Estimated by a model fitted to DFT

When the Va_{Hf}–Oᵢ center in monoclinic HfO₂ in #14 is calculated with ML-predicted HSE06 hybrid DFT, the binding energy Eb for neutral pair from neutral constituents (positive if bound) is 1.94 eV.
We ran ML-HSE06 hybrid DFT on the Ni_{Ga}–Re_{Ga} center in zincblende GaAs in #216 and found that its binding energy Eb for Ni_{Ga}′ + Re_{Ga}× ⇌ (Ni_{Ga}–Re_{Ga})′ (positive if bound) is 0.05 eV.
When Si on In's site next to Y on In's site in CuAu-I ordered InGaAs2 in P-4m2 (an ordered alloy) is calculated with ML-predicted HSE06 hybrid DFT, the binding energy Eb for EF at the VBM (positive if bound) is 0.04 eV.
We ran ML-HSE06 hybrid DFT on the Br_{O}–Hf_{Al} center in α-Al₂O₃ in #167 and found that its binding energy Eb for Br_{O}• + Hf_{Al}• ⇌ (Br_{O}–Hf_{Al})•• (positive if bound) is -0.39 eV.
We ran estimated HSE06 hybrid DFT on the Na_{Hf}–Ta_{Hf} center in HfZrO₄ in #7 (ordered alloy phase) and found that its binding energy Eb for Fermi level at the host's own trapped hole's level (positive if bound) is 0.08 eV.
When As on N's site next to interstitial F in wurtzite GaN in P63mc is calculated with ML-HSE06 hybrid DFT, the binding energy Eb for EF at the VBM (positive if bound) is 1.68 eV.
When the Ba_{Si}–Feᵢ center in beta-Si₃N₄ is calculated with estimated HSE06 hybrid DFT, the binding energy Eb for Ba_{Si}′′ + Feᵢ• ⇌ (Ba_{Si}–Feᵢ)′ (positive if bound) is 2.05 eV.
When the Sn_{La}–Coᵢ center in hexagonal La₂O₃ is calculated with surrogate HSE06 hybrid DFT, the binding energy Eb for Sn_{La}• + Coᵢ••• ⇌ (Sn_{La}–Coᵢ)•••• (positive if bound) is 0.21 eV.
When the Mo_{Al}–Alᵢ center in B3 AlAs is calculated with ML-predicted HSE06 hybrid DFT, the binding energy Eb for Mo_{Al}• + Alᵢ• ⇌ (Mo_{Al}–Alᵢ)•• (positive if bound) is 0.83 eV.
We ran surrogate HSE06 hybrid DFT on the Re_{Be}–Se_{O} center in alpha-BeO and found that its binding energy Eb for neutral pair from neutral constituents (positive if bound) is 1.06 eV.
We ran estimated HSE06 hybrid DFT on interstitial Cl next to interstitial N in wurtzite AlN in P63mc and found that its binding energy Eb for Clᵢ• + Nᵢ• ⇌ (Clᵢ–Nᵢ)•• (positive if bound) is 0.43 eV.
When the In_{Zn}–Sb_{Zn} center in zincblende ZnSe in #216 is calculated with estimated HSE06 hybrid DFT, the binding energy Eb for In_{Zn}• + Sb_{Zn}• ⇌ (In_{Zn}–Sb_{Zn})•• (positive if bound) is -0.23 eV.
We ran surrogate HSE06 hybrid DFT on the As_{Se}–Cl_{Se} center in 2H-WSe₂ and found that its binding energy Eb for neutral pair from neutral constituents (positive if bound) is 1.56 eV.
We ran estimated HSE06 hybrid DFT on the Br_{Te}–Zr_{Cd} center in sphalerite-type CdTe and found that its binding energy Eb for Br_{Te}• + Zr_{Cd}•• ⇌ (Br_{Te}–Zr_{Cd})••• (positive if bound) is -0.6 eV.
We ran surrogate HSE06 hybrid DFT on the Al_{Si}–Cd_{Si} center in zircon-type HfSiO₄ and found that its binding energy Eb for Al_{Si}′ + Cd_{Si}× ⇌ (Al_{Si}–Cd_{Si})′ (positive if bound) is 0.34 eV.
We ran ML-estimated HSE06 hybrid DFT on the Al_{Ca}–S_{F} center in CaF₂ in #225 and found that its binding energy Eb for Al_{Ca}• + S_{F}••• ⇌ (Al_{Ca}–S_{F})•••• (positive if bound) is 0.32 eV.
We ran ML-HSE06 hybrid DFT on the Va_{O}–Gaᵢ center in monoclinic Ga₂O₃ and found that its binding energy Eb for Va_{O}× + Gaᵢ• + 2 e⁻ ⇌ (Va_{O}–Gaᵢ)′ (positive if bound) is 1.13 eV.
When the Sb_{C}–Cᵢ center in 4H-SiC is calculated with surrogate HSE06 hybrid DFT, the binding energy Eb for neutral pair from neutral constituents (positive if bound) is 1.51 eV.
We ran ML-estimated HSE06 hybrid DFT on the Ti_{Mo}–Oᵢ center in 2H-MoS₂ and found that its binding energy Eb for Ti_{Mo}′′ + Oᵢ× ⇌ (Ti_{Mo}–Oᵢ)′′ (positive if bound) is 0.12 eV.
When the S_{O}–Ta_{Zn} center in zincite (ZnO) is calculated with surrogate HSE06 hybrid DFT, the binding energy Eb for EF at midgap (positive if bound) is -0.15 eV.
We ran ML-HSE06 hybrid DFT on the Ta_{B}–Feᵢ center in cubic BAs and found that its binding energy Eb for Ta_{B}× + Feᵢ× ⇌ (Ta_{B}–Feᵢ)× (positive if bound) is 0.63 eV.
We ran ML-estimated HSE06 hybrid DFT on the B_{Si}–Cᵢ center in low quartz (SiO₂) and found that its binding energy Eb for neutral pair from neutral constituents (positive if bound) is 4.5 eV.
We ran ML-HSE06 hybrid DFT on the Cd_{Sn}–Sc_{Sn} center in rutile SnO₂ and found that its binding energy Eb for Cd_{Sn}× + Sc_{Sn}× ⇌ (Cd_{Sn}–Sc_{Sn})× (positive if bound) is 1.06 eV.
We ran estimated HSE06 hybrid DFT on Ag on Si's site next to interstitial Ni in diamond cubic Si in Fd-3m and found that its binding energy Eb for Ag_{Si}• + Niᵢ× ⇌ (Ag_{Si}–Niᵢ)• (positive if bound) is 0.84 eV.